Predictions of a model fitted to DFT for materials that may not exist (not simulated directly)

Task: estimate the ML-r2SCAN result for LiZnP₃O₉ [P1̄, No. 2].
Answer: high-frequency dielectric constant ε_∞ 2.62

Q: What does ML-r2SCAN give for Pu₂YScS₄ [P2/m, No. 10]?
A: The plasma frequency is 2.10 eV.

Task: estimate the ML-r2SCAN result for the MoN/AlP(001) interface.
Answer: specific interface energy γ_i -2.67 J/m²

Q: What does ML-r2SCAN with hybrid band edges give for an amorphous La₀.₈Ga₀.₂O₁.₂₉N₀.₁₄/SiGe₃ gate stack (remark: a learned potential made the glass; this method failed a lab check)?
A: The barrier height for electrons going from the semiconductor to the insulator is 2.02 eV.

Q: What does ML-HSE06 give for HfZrCo4Ir9 [Ima2]?
A: The estimated band gap is 0.00 eV.

Q: What does ML-r2SCAN with HSE06 band edges give for the Fᵢ defect in ZrLiSF [P4/nmm, No. 129] (under the most favorable growth conditions for the defect) (remark: further charges may be stable)?
A: The defect formation energy E^f for a mid-gap Fermi level is 1.82 eV.

Q: What does ML-r2SCAN+U and PBEsol+U give for Ni₂SiO₅ [P1̄, No. 2]?
A: The high-frequency dielectric constant ε_∞ is 8.8.

Q: What does ML-r2SCAN with HSE06 band edges give for Y2C on Si(001) (remark: this method failed a lab check)?
A: The n-type Schottky barrier is 0.15 eV.

Task: estimate the ML-r2SCAN+rVV10 with HSE06 band edges result for the V_S defect in C₈H₁₈S₂Te [C2/c, No. 15] (remark: further charges may be stable).
Answer: (0/1-) defect level above the top of the valence band 3.29 eV

Q: What does ML-r2SCAN+rVV10 give for the (107) CaBe₈As₂Sb₄ surface [Immm, No. 71]?
A: The valence band maximum below the vacuum level is 4.20 eV.

Task: estimate the ML-r2SCAN result for ScRu₃Ga₂ [P3̄m1, No. 164].
Answer: modulus of rigidity 87 GPa

Task: estimate the ML-PBEsol result for the (131) surface of SrYSi2 [Amm2].
Answer: WF 3.22 eV